Surrogate-model predictions

Pm-3m HoHg(111) on Cmcm ZrGe2(021) by ML-estimated r2SCAN+rVV10 => interface separation energy 2.38 J/m2
tetragonal ZrSiSe (001) covered by orthorhombic LaRh (001) by ML-estimated r2SCAN+rVV10 => interface separation energy 1.31 J/m2